Machine-learning estimates

Calculations on the interface between CuAu(101) and Hf-terminated strontium hafnate (101) with ML-r2SCAN+rVV10 with HSE06 band edges yield a φ_Bn of 2.90 eV.
Calculations on Ce3CO4 (P312) with ML-r²SCAN yield a r2SCAN high-frequency relative permittivity of 8.1.
Calculations on Na3Li21In8N16 (Ibam) with ML-r²SCAN yield a hole effective mass of 1.67 m0.
With ML-r²SCAN, we obtain for Zn4HgTe4SeS3 (P21) a predicted band gap of 0.98 eV.
With ML-r2SCAN+rVV10, we obtain for amorphous H39C47Si7O7 at 2.461 g/cm³ (remark: a learned potential made the glass) a Young's modulus of 230 GPa.
Calculations on Na2C6O6S2Cl4·2H2O (P21/c) with ML-r2SCAN+rVV10 yield a B_0 of 19.7 GPa.
Calculations on Hf0.11Si0.36Te0.3Se0.23 glass with ML-r2SCAN+rVV10 (remark: a learned potential made the glass) yield a Young's modulus of 27.9 GPa.
With ML-r²SCAN, we obtain for a neutral rhodium vacancy (V_Rh) in MgNbRh2 (I4/mmm) (Rh-rich) a formation energy of 2.20 eV.
Calculations on Zr4AgTeS2 (P1) with ML-r²SCAN yield an ω_p of 2.29 eV.
Calculations on ScPd2Nb (P4/mmm) with ML-r²SCAN yield a B_0 of 154 GPa.
Calculations on W7IrO16 (Immm) with ML-r²SCAN yield an orientation-averaged linear expansion coefficient α(300 K) of 3.8 ppm/°C.
With ML-r2SCAN+rVV10 with HSE06 band edges, we obtain for a fluorine dopant on a tellurium site (F_Te) in YCuTe2 (P3m1) (remark: further charges may be stable) a (+1/0) defect level above the top of the valence band of 1.11 eV.
With ML-r²SCAN, we obtain for AgBeAsO4 (I-4) (remark: without LO-TO splitting) a highest Γ-point phonon frequency of 894 cm-1.
With ML-r2SCAN+U, we obtain for Ba2NiF6 (Cmce) (at 300 K) a lattice thermal conductivity κ_pure of isotopically pure material of 1.31 W/(m K).
With ML-r²SCAN, we obtain for sodium thioantimonate(101) surface (P-421c) an IP of 5.05 eV.
With ML-r2SCAN with HSE06 band edges, we obtain for SiGe(100) with a Nb3Pt overlayer (remark: this method failed a lab check) a φ_Bn of 0.57 eV.